# Predictions of a model fitted to DFT for real and hypothetical materials (not simulated directly)

YRh2(100) (Fd-3m)/InAs(110) (F-43m) stack by ML-r²SCAN+rVV10 (remark: this method failed a lab check) → interfacial work of separation 2.25 J/m^2
P4/mcc NbTe4(100) on Fd-3m Bi2Sn2O7(110) by ML-r²SCAN+rVV10 (remark: this method failed a lab check) → interfacial work of separation 0.29 J/m^2
Al(111) (Fm-3m)/YCrO3(100) (Pnma) stack by ML-r²SCAN+rVV10 (remark: this method failed a lab check) → interfacial work of separation 1.77 J/m^2
NaHF2(01-12) (R-3m)/MoSe2(0001) (P6_3/mmc) stack by ML-r²SCAN+rVV10 (remark: this method failed a lab check) → interfacial work of separation 0.22 J/m^2
SrHg(110) (Pm-3m)/ZrO2(100) (P4_2/nmc) stack, coincidence cell 2 by ML-r²SCAN+rVV10 (remark: this method failed a lab check) → interfacial work of separation 1.36 J/m^2
ScB12(100) (Fm-3m)/YbHg(100) (Pm-3m) stack by ML-r²SCAN+rVV10 (remark: this method failed a lab check) → interfacial work of separation 3.03 J/m^2
I4/mmm TiAl3(001) on Ia-3d Y3Al5O12(110) by ML-r²SCAN+rVV10 (remark: this method failed a lab check) → interfacial work of separation 1.97 J/m^2
Pnma CaTiO3(001) on P-3m1 BaMg2As2(10-11) by ML-r²SCAN+rVV10 (remark: this method failed a lab check) → interfacial work of separation 0.77 J/m^2
LiZn(111) (Fd-3m)/BeSe(110) (F-43m) stack by ML-r²SCAN+rVV10 (remark: this method failed a lab check) → interfacial work of separation 0.53 J/m^2
Fm-3m Al(110) on Cmcm InBr(010) by ML-r²SCAN+rVV10 (remark: this method failed a lab check) → interfacial work of separation 0.50 J/m^2
Ni3P(110) (I-4)/NbN(100) (Fm-3m) stack by ML-r²SCAN+rVV10 (remark: this method failed a lab check) → interfacial work of separation 2.30 J/m^2
SrS(100) (Fm-3m)/PbTiO3(100) (P4mm) stack by ML-r²SCAN+rVV10 (remark: this method failed a lab check) → interfacial work of separation 1.08 J/m^2
PtSe2(0001) (P-3m1)/SrH2(100) (Pnma) stack by ML-r²SCAN+rVV10 (remark: this method failed a lab check) → interfacial work of separation 0.40 J/m^2
P42/mnm CrO2(100) on P-3m1 SnS2(0001) by ML-r²SCAN+rVV10 (remark: this method failed a lab check) → interfacial work of separation 0.24 J/m^2
BiFeO3(11-20) (R3c)/NaMgAs(001) (P4/nmm) stack by ML-r²SCAN+rVV10 (remark: this method failed a lab check) → interfacial work of separation 0.77 J/m^2
Cu(110) (Fm-3m)/NaAlF4(010) (Cmcm) stack by ML-r²SCAN+rVV10 (remark: this method failed a lab check) → interfacial work of separation 0.37 J/m^2
BaZnO2(10-10) (P3_121)/TiO2(101) (I4_1/amd) stack by ML-r²SCAN+rVV10 (remark: this method failed a lab check) → interfacial work of separation 1.74 J/m^2
Sn(101) (I4_1/amd)/Ti2O(01-11) (P-3m1) stack by ML-r²SCAN+rVV10 (remark: this method failed a lab check) → interfacial work of separation 2.21 J/m^2
NbC(100) (Fm-3m)/Rh(111) (Fm-3m) stack by ML-r²SCAN+rVV10 (remark: this method failed a lab check) → interfacial work of separation 3.48 J/m^2
TiC(100) (Fm-3m)/Mo2GaC(0001) (P6_3/mmc) stack by ML-r²SCAN+rVV10 (remark: this method failed a lab check) → interfacial work of separation 4.19 J/m^2
Mg(0001) (P6_3/mmc)/AlN(10-10) (P6_3mc) stack by ML-r²SCAN+rVV10 (remark: this method failed a lab check) → interfacial work of separation 1.56 J/m^2
Si2N2O(010) (Cmc2_1)/FeSi(110) (P2_13) stack by ML-r²SCAN+rVV10 (remark: this method failed a lab check) → interfacial work of separation 2.32 J/m^2
R-3m LaCuO2(01-12) on Fm-3m Ir(100) by ML-r²SCAN+rVV10 (remark: this method failed a lab check) → interfacial work of separation 2.02 J/m^2
I4/mcm TiSb2(112) on P-6m2 WC(11-20) by ML-r²SCAN+rVV10 (remark: this method failed a lab check) → interfacial work of separation 2.91 J/m^2
PtS2(0001) (P-3m1)/FeAs2(010) (Pnnm) stack by ML-r²SCAN+rVV10 (remark: this method failed a lab check) → interfacial work of separation 0.37 J/m^2
RbF(100) (Fm-3m)/TlBiS2(01-12) (R-3m) stack by ML-r²SCAN+rVV10 (remark: this method failed a lab check) → interfacial work of separation 0.30 J/m^2
MoTe2(001) (P2_1/m)/ZnSnP2(110) (I-42d) stack by ML-r²SCAN+rVV10 (remark: this method failed a lab check) → interfacial work of separation 0.30 J/m^2
NbAs(001) (I4_1md)/Ba4As2O(001) (I4/mmm) stack by ML-r²SCAN+rVV10 (remark: this method failed a lab check) → interfacial work of separation 1.46 J/m^2
Fm-3m PbSe(100) on P63/mmc TlInS2(0001) by ML-r²SCAN+rVV10 (remark: this method failed a lab check) → interfacial work of separation 0.32 J/m^2
Pm-3m LaPb3(110) on Fm-3m Ge(100), fit 3 by ML-r²SCAN+rVV10 (remark: this method failed a lab check) → interfacial work of separation 1.46 J/m^2
MoP2(010) (Cmc2_1)/Cu(111) (Fm-3m) stack by ML-r²SCAN+rVV10 (remark: this method failed a lab check) → interfacial work of separation 2.18 J/m^2
Cmc21 Ge2ON2(100) on P63/mmc Ru(10-10) by ML-r²SCAN+rVV10 (remark: this method failed a lab check) → interfacial work of separation 3.49 J/m^2